Estimated by a model fitted to DFT

surrogate HSE06 run on alpha-quartz SiO2 (P3221), Na on Si's site next to Zr on Si's site (remark: shallow levels aren't counted) finished: ε(-2/-3) measured down from the conduction band edge = 3.53 eV
ML-estimated HSE06 run on LaAlO3, +4 state of Si atom at an interstitial site, rhombohedral finished: energy barrier for diffusion (excluding formation) = 2.26 eV
ML-HSE06 run on bulk 2H-WSe2, empty W lattice site in the first coordination shell of an extra F atom between lattice sites finished: binding energy evaluated at the conduction band's bottom = -0.13 eV
ML-estimated HSE06 run on zinc-blende ZnSe, Al_Zn-N_i complex (remark: shallow levels aren't counted) finished: +1/0 thermodynamic level (from VBM) = 0.43 eV
ML-HSE06 run on rutile SnO2, Sb substituting for Sn and the S-on-O substitution on neighbouring sites finished: stabilization energy of the pair in S_O(0) + Sb_Sn(+1) → S_O–Sb_Sn(+1) = 0.01 eV
ML-estimated HSE06 run on diamond (C), interstitial Li beside Ge in place of one C atom finished: defect-pair binding energy for Ge_C(0) + Li_i(0) → Ge_C–Li_i(0) = 0.67 eV
surrogate HSE06 run on HfZrO4 (Pc), O_i defect in the first coordination shell of Be at an interstitial site, an ordered alloy finished: binding energy (positive if they attract) (between neutral defects) = 5.35 eV
ML-predicted HSE06 run on sinoite (Si2N2O), nearest-neighbor pair of a V_N vacancy and As on the N site (remark: shallow levels aren't counted) finished: position of the +1/0 level above the VBM = 2.87 eV
ML-HSE06 run on diamond cubic Si, interstitial Co next to interstitial Si finished: binding energy associated with Co_i(0) + Si_i(-1) → Co_i–Si_i(-1) = 1.71 eV
estimated HSE06 run on cubic In2O3, Li substituting for In as a nearest neighbour of the Sn-on-In substitution (remark: shallow levels aren't counted) finished: +1/0 level below the conduction band minimum = 1.89 eV
ML-HSE06 run on β-Si3N4 (P63/m), nearest-neighbour configuration of P occupying one N site and the Zr_Si substitutional defect (remark: shallow levels aren't counted) finished: CBM-referenced depth of ε(-1/-2) = 1.08 eV
estimated HSE06 run on monoclinic HfO2, S_O-Y_Hf pair finished: binding energy associated with S_O(0) + Y_Hf(-1) → S_O–Y_Hf(-1) = 0.21 eV